Q: What does ML-HSE06 with spin–orbit coupling give for the In₀.₈₁₂₅Ga₀.₁₈₇₅As₀.₈₇₅Sb₀.₁₂₅–GaAs₁₋ₓSbₓ (x = 0.3125) heterointerface, pseudomorphic on InP(001) (remark: this method failed a lab check)?
A: The CBO (GaAs₀.₆₈₇₅Sb₀.₃₁₂₅ − In₀.₈₁₂₅Ga₀.₁₈₇₅As₀.₈₇₅Sb₀.₁₂₅) is 0.43 eV.

Q: What does ML-HSE06 with spin–orbit coupling give for the InₓAl₁₋ₓP (x = 0.0625)–ZnS₀.₆₂₅Se₀.₁₂₅Te₀.₂₅ heterointerface, pseudomorphic on Al₀.₆₈₇₅Ga₀.₃₁₂₅P(001) (remark: this method failed a lab check)?
A: The CBO (ZnS₀.₆₂₅Se₀.₁₂₅Te₀.₂₅ − In₀.₀₆₂₅Al₀.₉₃₇₅P) is 0.36 eV.

Task: estimate the ML-HSE06 with spin–orbit coupling result for the InAs–Zn₀.₆₈₇₅Mg₀.₃₁₂₅S₀.₅Te₀.₅ heterointerface, pseudomorphic on InP(001) (remark: this method failed a lab check).
Answer: CBO (Zn₀.₆₈₇₅Mg₀.₃₁₂₅S₀.₅Te₀.₅ − InAs) 1.22 eV

Q: What does ML-HSE06 with spin–orbit coupling give for In0.1875Ga0.8125P/Al0.3125Ga0.6875As on GaAs(001) (remark: this method failed a lab check)?
A: The CBO (Al₀.₃₁₂₅Ga₀.₆₈₇₅As − In₀.₁₈₇₅Ga₀.₈₁₂₅P) is 0.05 eV.

Task: estimate the ML-HSE06 with spin–orbit coupling result for the GaAs₁₋ₓSbₓ (x = 0.6875)–In₀.₂₅Al₀.₆₈₇₅Ga₀.₀₆₂₅As heterointerface, pseudomorphic on InP(001) (remark: this method failed a lab check).
Answer: CBO (In₀.₂₅Al₀.₆₈₇₅Ga₀.₀₆₂₅As − GaAs₀.₃₁₂₅Sb₀.₆₈₇₅) 0.17 eV

Task: estimate the ML-HSE06 with spin–orbit coupling result for the Si₁₋ₓGeₓ (x = 0.4375)–Si₁₋ₓGeₓ (x = 0.15625) heterointerface, pseudomorphic on Si₀.₉₃₇₅Sn₀.₀₆₂₅(001) (remark: this method failed a lab check).
Answer: CBO (Si₀.₈₄₃₇₅Ge₀.₁₅₆₂₅ − Si₀.₅₆₂₅Ge₀.₄₃₇₅) -0.21 eV

Q: What does ML-HSE06 with spin–orbit coupling give for Al0.1875Ga0.8125P/Al0.4375Ga0.5625As0.5625P0.4375 on Al0.75Ga0.25As(001) (remark: this method failed a lab check)?
A: The CBO (Al₀.₄₃₇₅Ga₀.₅₆₂₅As₀.₅₆₂₅P₀.₄₃₇₅ − Al₀.₁₈₇₅Ga₀.₈₁₂₅P) is 0.19 eV.

Q: What does ML-HSE06 with spin–orbit coupling give for the Hg₀.₁₈₇₅Mg₀.₈₁₂₅Se₀.₁₈₇₅Te₀.₈₁₂₅–CdSe₁₋ₓTeₓ (x = 0.6875) heterointerface, pseudomorphic on CdTe(001) (remark: this method failed a lab check)?
A: The CBO (CdSe₀.₃₁₂₅Te₀.₆₈₇₅ − Hg₀.₁₈₇₅Mg₀.₈₁₂₅Se₀.₁₈₇₅Te₀.₈₁₂₅) is -0.54 eV.